Estimates, from a fitted model

compound | ML-estimated elastic constant C11 [gigapascals]
Sr₀.₀₀₇Ca₀.₀₀₃Mg₀.₀₁Mn₀.₉₈CO₃ = 220
Sr₀.₀₅La₀.₉₅Ru₄Sb₁₂ = 180
Eu₃Tm₂Ni₂Sn = 71
Mn₂.₄₃Ca₀.₁₂Si₃Al₁.₉₈Fe₀.₄₇S₁.₈O₁₀.₂ = 200
KCsI₂ = 25
Ge₀.₂S₀.₈ = 34
CoW = 420
Ba₅N₃ = 53
YbCo₂Si₂Ir = 310
Al0.56Ga0.24Co6.32W0.88 = 280
WAu₄ = 240
RbCaCl₃ = 52
Al₇Mo₃ = 290
LiSbF4 = 45
Ca₀.₉₆Ba₀.₀₄S = 120
Bi₀.₂₇Sb₀.₇₃ (R3̄m, #166) = 80
Tb₀.₁Ho₀.₉PO₄ (I4₁/amd, #141) = 280
Fe₀.₄₈Ni₀.₅₂ = 260
Ni₂Ir = 360
RbEr₃ = 31
Mg₀.₉₉Mn₀.₀₁O₂H₂ = 160
SiAu = 150
K₀.₉₂RbAg₀.₀₈Cl₂ = 36
Dy₀.₉₈Pr₀.₀₂O₅.₈₇ = 59
Mn₄Pd₂₁ = 200
SrMg₅Rh = 76
Li₂Yb₂HgF₁₀ = 120
GaIr2 = 370
TeS = 24
TiB1.9109Zn0.0591 = 617
N₂Na₂Zr = 220
HoSnFe₁₁ (I4/mmm, #139) = 200